Task: estimate the ML-DFT-r2SCAN result for a-Si<sub>0.96</sub>Ti<sub>0.04</sub>O<sub>x</sub>N<sub>y</sub> (N/(N+O) = 0.22) (remark: a learned potential made the glass).
Answer: energy of formation per atom -2.43 eV per atom